# Properties predicted by machine learning for possibly hypothetical materials (not simulated directly)

## monoclinic Ba2SeBiP [No. 11]
ML-r²SCAN+rVV10 results
λ at the reflectance dip: 520 nm

## cubic PtNb3N [No. 221]
ML-r2SCAN results
λ at the reflectance dip: 557 nm

## tetragonal Ta2Sr3N5F2 [No. 139]
ML-r2SCAN results
λ at the reflectance dip: 526 nm

## cubic Rh31Ta [No. 221]
ML-r2SCAN results
λ at the reflectance dip: 405 nm